Estimated by a model fitted to DFT

| Compound | Space group | System | Theory | Migration barrier [eV] |
|---|---|---|---|---|
| hexagonal La₂O₃ | P3̄m1, No. 164 | diffusion of interstitial Re, charge state +2 | ML-predicted r2SCAN meta-GGA | 1.79 |
| fcc Pt | Fm3̄m, No. 225 | Pt-vacancy-assisted migration of Pt-site Zr | ML-predicted r2SCAN meta-GGA | 1.56 |
| bixbyite Y₂O₃ | Ia3̄, No. 206 | diffusion of interstitial Ti, charge state +3 | surrogate r2SCAN meta-GGA | 1.8 |
| tetragonal ZrO₂ | P4₂/nmc, No. 137 | O-vacancy-assisted migration of O-site S, charge state 0 | ML-predicted r2SCAN meta-GGA | 2.58 |
| garnet Y₃Al₅O₁₂ | Ia3̄d, No. 230 | diffusion of interstitial As, charge state +3 | surrogate r2SCAN meta-GGA | 1.26 |
| monoclinic HfO₂ | P2₁/c, No. 14 | diffusion of interstitial Si, charge state +2 | ML-r2SCAN meta-GGA | 2.59 |
| fluorite-type CaF₂ | Fm3̄m, No. 225 | F-vacancy-assisted migration of F-site Br, charge state +3 | ML-estimated HSE06 hybrid DFT | 2.16 |
| GaN | P63mc | Zr migration by the interstitial mechanism, wurtzite, charge +2 | ML-r2SCAN meta-GGA | 1.73 |
| orthorhombic Si₂N₂O | Cmc2₁, No. 36 | diffusion of interstitial Nb, charge state +2 | ML-estimated r2SCAN meta-GGA | 0.88 |
| zinc-blende ZnTe | F4̄3m, No. 216 | Te-vacancy-assisted migration of Te-site S, charge state 0 | ML-predicted r2SCAN meta-GGA | 1.92 |
| diamond-cubic Si | Fd3̄m, No. 227 | Si-vacancy-assisted migration of Si-site Hf, charge state -2 | ML-predicted r2SCAN meta-GGA | 2.26 |
| θ-Al₂O₃ | C2/m, No. 12 | diffusion of interstitial Cu, charge state +2 | ML-estimated HSE06 hybrid DFT | 0.5 |
| BAs | F-43m | Mo migration by the vacancy mechanism, zinc-blende, on B's site, paired with a vacancy of B, charge -1 | ML-estimated r2SCAN meta-GGA | 3.58 |
| wurtzite AlN | P6₃mc, No. 186 | diffusion of interstitial Ga, charge state -1 | surrogate HSE06 hybrid DFT | 1.13 |
| zinc-blende GaSb | F4̄3m, No. 216 | diffusion of interstitial P, charge state +1 | estimated HSE06 hybrid DFT | 0.54 |
| zircon-type HfSiO₄ | I4₁/amd, No. 141 | diffusion of interstitial Ge, charge state -2 | ML-predicted HSE06 hybrid DFT | 0.83 |
| SnO | P4/nmm | Hf migration by the interstitial mechanism, tetragonal, charge +2 | ML-predicted r2SCAN meta-GGA | 1.23 |
| rutile GeO₂ | P4₂/mnm, No. 136 | diffusion of interstitial Pd, charge state +4 | ML-predicted r2SCAN meta-GGA | 1.84 |
| diamond-cubic Ge | Fd3̄m, No. 227 | diffusion of interstitial Ga, charge state +3 | ML-predicted r2SCAN meta-GGA | 0.72 |
| diamond-cubic C | Fd3̄m, No. 227 | diffusion of interstitial Zn, charge state +2 | ML-r2SCAN meta-GGA | 2.07 |
| rock-salt TiC | Fm3̄m, No. 225 | diffusion of interstitial F | surrogate r2SCAN meta-GGA | 2.74 |
| bixbyite In₂O₃ | Ia3̄, No. 206 | diffusion of interstitial Cl, charge state +3 | estimated HSE06 hybrid DFT | 1.85 |
| SiC | P63mc | Ta migration by the vacancy mechanism, 4H, on Si's site, paired with a vacancy of Si, charge +1 | surrogate r2SCAN meta-GGA | 5.35 |
| zinc-blende InP | F4̄3m, No. 216 | P-vacancy-assisted migration of P-site Cl, charge state +3 | ML-estimated HSE06 hybrid DFT | 2.31 |